Machine-learning estimates, not calculations

[ML-HSE06 hybrid DFT] α-quartz GeO2, N–Zr complex (N_O–Zr_Ge) (remark: shallow levels aren't counted): (0/-1) defect level below the bottom of the conduction band = 2.11 eV
[ML-predicted HSE06 hybrid DFT] α-quartz SiO2 (space group P3221), Na on Si's site next to P on Si's site: complex binding energy (energy cost of separating the pair) for Na_Si^{0} + P_Si^{+1} ⇌ (Na_Si-P_Si)^{+1} = 1.36 eV
[ML-r2SCAN meta-GGA] ZnSe, interstitial Co diffusion, neutral charge state: migration barrier = 0.29 eV
[surrogate HSE06 hybrid DFT] 4H-SiC, Bi–Ge complex (Bi_Si–Ge_C) (remark: shallow levels aren't counted): (+1/-1) defect level below the bottom of the conduction band = 0.72 eV
[ML-HSE06 hybrid DFT] GaN, Hf–H complex (Hf_Ga–H_i): complex binding energy (energy cost of separating the pair) for Hf_Ga^{+1} + H_i^{-1} ⇌ (Hf_Ga-H_i)^{0} = 1.19 eV
[ML-estimated r2SCAN meta-GGA] orthorhombic NiSi (space group No. 62), migration of the In_Ni–Vac_Ni pair: migration barrier = 2.56 eV
[estimated HSE06 hybrid DFT] baddeleyite-type HfO2, Cu–Mg complex (Cu_Hf–Mg_Hf): complex binding energy (energy cost of separating the pair) for Cu_Hf^{-1} + Mg_Hf^{-2} ⇌ (Cu_Hf-Mg_Hf)^{-3} = 0.23 eV
[ML-predicted HSE06 hybrid DFT] zinc-blende ZnS (space group F-43m), Cu on Zn's site next to P on S's site (remark: shallow levels aren't counted): (-1/-2) defect level above the top of the valence band = 1.82 eV
[surrogate HSE06 hybrid DFT] theta-Al2O3 (space group No. 12), Hf–Zr complex (Hf_Al–Zr_Al): complex binding energy (energy cost of separating the pair) for neutral defects = 1.22 eV
[ML-predicted HSE06 hybrid DFT] cubic BAs (space group No. 216), Cl–Sr complex (Cl_As–Sr_B) (remark: shallow levels aren't counted): (0/-1) defect level above the top of the valence band = 1.57 eV
[surrogate HSE06 hybrid DFT] HfZrO4 (space group Pc), vacancy of O next to interstitial Mn, an ordered alloy (remark: shallow levels aren't counted): (-2/-3) defect level above the top of the valence band = 5.24 eV
[ML-estimated HSE06 hybrid DFT] rutile SnO2 (space group No. 136), Se–vacancy complex (Se_O–Vac_O): complex binding energy (energy cost of separating the pair) for Se_O^{0} + Vac_O^{0} ⇌ (Se_O-Vac_O)^{0} = 0.56 eV
[estimated HSE06 hybrid DFT] monoclinic ZrO2, P–Ni complex (P_Zr–Ni_i): complex binding energy (energy cost of separating the pair) for P_Zr^{-1} + Ni_i^{0} ⇌ (P_Zr-Ni_i)^{-1} = 1.37 eV
[ML-estimated HSE06 hybrid DFT] GaP, Zn–F complex (Zn_Ga–F_i): complex binding energy (energy cost of separating the pair) for Zn_Ga^{-1} + F_i^{-1} ⇌ (Zn_Ga-F_i)^{-2} = -0.37 eV
[ML-estimated HSE06 hybrid DFT] zinc blende SiGe, Sn–N complex (Sn_Ge–N_i), long-range-ordered alloy (remark: shallow levels aren't counted): (0/-1) defect level above the top of the valence band = 0.62 eV
[ML-HSE06 hybrid DFT] AlN, C–Fe complex (C_Al–Fe_i) (remark: shallow levels aren't counted): (+3/+2) defect level above the top of the valence band = 1.15 eV
[surrogate r2SCAN meta-GGA] SnO (space group P4/nmm), Mg migration by the interstitial mechanism, tetragonal, charge +2: migration barrier = 0.67 eV
[estimated HSE06 hybrid DFT] bixbyite In2O3, C–Cu complex (C_O–Cu_In): complex binding energy (energy cost of separating the pair) for C_O^{+4} + Cu_In^{-2} ⇌ (C_O-Cu_In)^{+2} = 4.08 eV
[ML-estimated HSE06 hybrid DFT] h-BN (space group P63/mmc), Al on B's site next to P on N's site (remark: shallow levels aren't counted): (+2/+1) defect level below the bottom of the conduction band = 4.69 eV
[ML-HSE06 hybrid DFT] 2H-WS2 (space group No. 194), defect pair of a H interstitial defect and a vanadium interstitial defect (remark: shallow levels aren't counted): (+1/0) defect level above the top of the valence band = 0.94 eV
[ML-predicted HSE06 hybrid DFT] GaAs, Zr–Li complex (Zr_Ga–Li_i): complex binding energy (energy cost of separating the pair) for Zr_Ga^{+1} + Li_i^{+1} ⇌ (Zr_Ga-Li_i)^{+2} = -0.26 eV
[estimated HSE06 hybrid DFT] β-Ga2O3 (space group No. 12), Nb–Mn complex (Nb_Ga–Mn_i): complex binding energy (energy cost of separating the pair) for Fermi energy at the conduction band edge = 0.37 eV
[ML-HSE06 hybrid DFT] CuAu-I ordered GaInAs2, Sc–Si complex (Sc_Ga–Si_In), long-range-ordered alloy: complex binding energy (energy cost of separating the pair) for Sc_Ga^{0} + Si_In^{+1} ⇌ (Sc_Ga-Si_In)^{+1} = 0.08 eV
[surrogate HSE06 hybrid DFT] A-La2O3, Ca–Y complex (Ca_La–Y_La): complex binding energy (energy cost of separating the pair) for Ca_La^{0} + Y_La^{0} ⇌ (Ca_La-Y_La)^{0} = 0.17 eV
[ML-estimated HSE06 hybrid DFT] diamond cubic Si (space group Fd-3m), Zn on Si's site next to interstitial Cl: complex binding energy (energy cost of separating the pair) for Zn_Si^{0} + Cl_i^{+1} ⇌ (Zn_Si-Cl_i)^{+1} = 1.24 eV
[ML-estimated r2SCAN meta-GGA] bixbyite Sc2O3 (space group No. 206), interstitial Cd diffusion, 2+ charge state: migration barrier = 1.25 eV
[estimated r2SCAN meta-GGA] InP, interstitial Ge diffusion, 2- charge state: migration barrier = 1.07 eV
[ML-predicted HSE06 hybrid DFT] 2H-MoS2 (space group P63/mmc), Ag on Mo's site next to Be on Mo's site (remark: shallow levels aren't counted): (-2/-3) defect level above the top of the valence band = 1.05 eV
[ML-estimated HSE06 hybrid DFT] bixbyite Y2O3, defect pair of a Mn interstitial defect and a vanadium interstitial defect: complex binding energy (energy cost of separating the pair) for Mn_i^{+2} + vanadium_i^{+2} ⇌ (Mn_i-vanadium_i)^{+4} = -0.77 eV
[ML-predicted r2SCAN meta-GGA] Mo (space group Im-3m), F migration by the vacancy mechanism, bcc, on Mo's site, paired with a vacancy of Mo: migration barrier = 1.19 eV
[ML-estimated HSE06 hybrid DFT] β-Si3N4 (space group P63/m), Lu on Si's site next to interstitial H: complex binding energy (energy cost of separating the pair) for Lu_Si^{-1} + H_i^{-1} ⇌ (Lu_Si-H_i)^{-2} = -0.15 eV
[ML-predicted HSE06 hybrid DFT] AlAs, In–K complex (In_Al–K_i): complex binding energy (energy cost of separating the pair) for In_Al^{0} + K_i^{+1} ⇌ (In_Al-K_i)^{+1} = 0.11 eV